CaIn2O4 (P21/c), neutral O vacancy, O-rich by ML-DFT (r2SCAN) -> formation energy 4.02 eV
Ag3Th3NdAc2Te12 (#10), (111) slab, from the bulk band edges by ML-DFT (r2SCAN) (remark: 4f levels left out) -> ionisation energy 5.09 eV
BaP (barium phosphide) (#8), (51-2) slab, from the bulk band edges by ML-DFT (r2SCAN) -> ionisation energy 2.57 eV
Bi3As (bismuth arsenide) (#25) by ML-PBEsol + spin-orbit coupling -> room-temperature resistivity 51 μΩ cm
intermetallic Pm3Zr7AlFe21 (#194), neutral Fe vacancy (V_Fe), Fe-rich by ML-DFT (r2SCAN) -> formation energy 1.79 eV
intermetallic Cs3NaPb4 (#63), (001) slab, from the bulk band edges by ML-hybrid DFT (HSE06) -> ionisation energy 2.55 eV
P2_1/m MoTe2(001) covered by Fd-3m Bi2Ir2O7(100) by ML-r2SCAN+rVV10 (remark: this method failed a lab check) -> ideal work of separation 0.57 J m-2
magnesium selenide (#216), at T = 300 K by ML-DFT (r2SCAN) -> lattice thermal conductivity κ_pure of isotopically pure material 29.9 W/m-K
W17Mo3S38 (tungsten molybdenum sulfide) (#44), one molybdenum and one tungsten atom with their lattice sites swapped, charge: 0 by ML-DFT (r2SCAN) -> energy required to interchange two atoms on nearby lattice sites -0.08 eV
Sr2SiMo2N4 (#128) by ML-DFT (r2SCAN) -> predicted band-gap energy 0.00 eV
Zn4Cd3B4Se12 (#1), neutral Cd vacancy (V_Cd), Cd-rich by ML-DFT (r2SCAN) -> formation energy 1.18 eV
CaCoAu2Si2 (calcium cobalt gold silicide) (#65) by ML-DFT (r2SCAN) -> intraband plasma frequency 4.05 eV
amorphous Se84Ge11S5 by ML-r2SCAN+rVV10 (remark: a learned potential made the glass) -> E_form 0.00 eV per atom
intermetallic LaCuIn (#189) by ML-DFT (r2SCAN) -> room-temperature resistivity 64 μΩ cm
ZrGe26C27 (#216), (110) slab by ML-DFT (r2SCAN) -> ionisation energy 5.36 eV
P2_1/c BaO2H2(001)/Amm2 BaTiO3(100) heterointerface by ML-r2SCAN+rVV10 with HSE06 band edges -> hole barrier from the film into the substrate -0.53 eV
PC3N2F21 (#5) by ML-r2SCAN+rVV10 (remark: without LO-TO splitting) -> maximum zone-center phonon frequency (no LO-TO splitting) 1631 cm-1
Ga4SnTe7 (gallium tin telluride) (#31) by ML-r2SCAN+rVV10 -> effective mass (holes) 0.98 m₀
Tl2HgReCl8 (thallium mercury rhenium chloride) (#2) by ML-r2SCAN+rVV10 -> effective mass (holes) 4.8 m₀
Cd3Hf in contact with a-SiO2 by ML-DFT (r2SCAN) (remark: a learned potential made the glass) -> unrelaxed work of separation 0.29 J m-2
lithium zirconate (#15) by ML-DFT (r2SCAN) -> effective mass (holes) 2.14 m₀
BaGaSnH (barium gallium tin hydride) (#156), Ni dopant on a Ba site (Ni_Ba) by ML-hybrid DFT (HSE06) (remark: further charges may be stable) -> ε(0/-) − E_v 0.24 eV
strontium niobium oxynitride (#108), (310) slab, from the bulk band edges by ML-DFT (r2SCAN) -> ionisation energy 5.07 eV
P-6m2 InSe(0001)/Cmc2_1 Ag2GeS3(100) heterointerface by ML-r2SCAN+rVV10 with HSE06 band edges -> hole barrier from the film into the substrate 0.38 eV